Properties predicted by machine learning for materials that may not exist.

ML-r2SCAN+U run on FeNbO₇Y₂ [Imma] finished: conduction-band effective mass along c = 2.9 m0
ML-DFT (r2SCAN) run on PtTa₆Y₅ [Immm] finished: cohesive energy per atom = 6.19 eV/atom